Estimated by a model fitted to DFT

Q: What does surrogate r²SCAN+rVV10 give for V(110) on N-ended Ta2N(11−21) (ε-Fe2N structure) (remark: this method has passed no lab check, and failed one on pairs that react)?
A: The work of separation is 4.51 J m-2.

Q: What does surrogate r²SCAN+rVV10 give for an AcCl₃(101̄0) [P6₃/m]/CaSb₂O₆(112̄0) [P3̄1m] stack?
A: The work of separation is 0.78 J m-2.

Q: What does surrogate r²SCAN+rVV10 give for F-43m TiCoSb(110) on P2/c MgWO4(110)?
A: The work of separation is 0.98 J m-2.

Q: What does surrogate r²SCAN+rVV10 give for a TiSi(001) [Pnma]/BaMg₂Bi₂(0001) [P3̄m1] stack (remark: this method failed a lab check: work of separation)?
A: The work of separation is 1.25 J m-2.

Task: estimate the surrogate r²SCAN+rVV10 result for a Pd₂B(110) [Pnnm]/Nb₂AlC(0001) [P6₃/mmc] stack.
Answer: work of separation 3.9 J m-2

Q: What does surrogate r²SCAN+rVV10 give for I41/a SrMoO4(001) on Fm-3m KH(100)?
A: The work of separation is 0.52 J m-2.

Task: estimate the surrogate r²SCAN+rVV10 result for the TiSi(001)–Li(110) interface (remark: this method has passed no lab check, and failed one on pairs that react).
Answer: work of separation 1.88 J m-2

Task: estimate the surrogate r²SCAN+rVV10 result for a LuPd(111) [Pm3̄m]/NbSe₂(0001) [P6₃/mmc] stack.
Answer: work of separation 2.26 J m-2

Task: estimate the surrogate r²SCAN+rVV10 result for the InTaO₄(010)–Ta(110) interface (remark: this method failed a lab check: a work of adhesion's change between two substrates).
Answer: work of separation 3 J m-2

Q: What does surrogate r²SCAN+rVV10 give for a Ca₄As₂O(001) [I4/mmm]/Li₂AgSb(100) [F4̄3m] stack?
A: The work of separation is 1.27 J m-2.

Task: estimate the surrogate r²SCAN+rVV10 result for a ZrH₂(101) [I4/mmm]/InVO₄(011) [Cmcm] stack (remark: this method failed a lab check: work of separation).
Answer: work of separation 2.01 J m-2

Task: estimate the surrogate r²SCAN+rVV10 result for an AuSn₄(001) [Ccce]/V(110) [Im3̄m] stack.
Answer: work of separation 3.02 J m-2

Task: estimate the surrogate r²SCAN+rVV10 result for P-6m2 LiPd(0001) on P21/c As2Se3(010) (remark: this method failed a lab check: work of separation).
Answer: work of separation 1.82 J m-2

Q: What does surrogate r²SCAN+rVV10 give for Pbcn W2C(010) on R-3c TeO3(01-12) (remark: this method failed a lab check: work of separation)?
A: The work of separation is 6.6 J m-2.

Task: estimate the surrogate r²SCAN+rVV10 result for I41md NbAs(103) on Ibam V6Si5(010).
Answer: work of separation 2.77 J m-2

Q: What does surrogate r²SCAN+rVV10 give for a Ti₃AlN(111) [Pm3̄m]/NiB(110) [Cmcm] stack?
A: The work of separation is 4.44 J m-2.

Q: What does surrogate r²SCAN+rVV10 give for an AlTi₄N₃(0001) [P6₃/mmc]/Cs₂Se₃(110) [Cmc2₁] stack (remark: this method failed a lab check: work of separation)?
A: The work of separation is 1.43 J m-2.

Task: estimate the surrogate r²SCAN+rVV10 result for an AlSb(100) [F4̄3m]/CuI(100) [F4̄3m] stack.
Answer: work of separation 0.97 J m-2

Q: What does surrogate r²SCAN+rVV10 give for a CaF₂(110) [Fm3̄m]/BaMg₂As₂(0001) [P3̄m1] stack?
A: The work of separation is 1.01 J m-2.

Q: What does surrogate r²SCAN+rVV10 give for a NbAu₂(101̄0) [P6/mmm]/BaTiO₃(100) [P4mm] stack (remark: this method failed a lab check: work of separation)?
A: The work of separation is 3.27 J m-2.

Q: What does surrogate r²SCAN+rVV10 give for the S-terminated Ti₂SC(0001)–Zn(0001) interface (remark: this method has passed no lab check, and failed one on pairs that react)?
A: The work of separation is 1.02 J m-2.

Q: What does surrogate r²SCAN+rVV10 give for a GeO₂(101) [P4₂/mnm]/KN₃(112) [I4/mcm] stack?
A: The work of separation is 0.58 J m-2.

Q: What does surrogate r²SCAN+rVV10 give for a MoO₃(100) [Pnma]/BaCu₂S₂(001) [Pnma] stack?
A: The work of separation is 0.72 J m-2.

Q: What does surrogate r²SCAN+rVV10 give for Pnma Cr3C(011) on P4/nmm AcOCl(001) (remark: this method failed a lab check: work of separation)?
A: The work of separation is 1.07 J m-2.

Q: What does surrogate r²SCAN+rVV10 give for a Ca₃AsN(100) [Pnma]/SrIn₂O₄(001) [Pnma] stack?
A: The work of separation is 1.11 J m-2.

Q: What does surrogate r²SCAN+rVV10 give for a Zr₅Si₃(101̄0) [P6₃/mcm]/ZrRu(110) [Pm3̄m] stack?
A: The work of separation is 4.35 J m-2.

Q: What does surrogate r²SCAN+rVV10 give for a CuAu(101) [P4/mmm]/SrPd₅(101̄0) [P6/mmm] stack?
A: The work of separation is 2.93 J m-2.

Task: estimate the surrogate r²SCAN+rVV10 result for a MnPt(001) [P4/mmm]/TiO(201̄) [C2/m] stack.
Answer: work of separation 2.88 J m-2

Task: estimate the surrogate r²SCAN+rVV10 result for a TiRu(110) [Pm3̄m]/HfC(100) [Fm3̄m] stack.
Answer: work of separation 3.32 J m-2

Task: estimate the surrogate r²SCAN+rVV10 result for Pb(001) on PtSi(011) (MnP structure) (remark: this method has passed no lab check, and failed one on pairs that react).
Answer: work of separation 1.35 J m-2

Task: estimate the surrogate r²SCAN+rVV10 result for a CuSe₂(010) [Pnnm]/Ni₃P(100) [I4̄] stack.
Answer: work of separation 1.81 J m-2

Task: estimate the surrogate r²SCAN+rVV10 result for a Rh(100) [Fm3̄m]/ZnGa₂Te₄(100) [I4̄] stack (remark: this method failed a lab check: work of separation).
Answer: work of separation 2.32 J m-2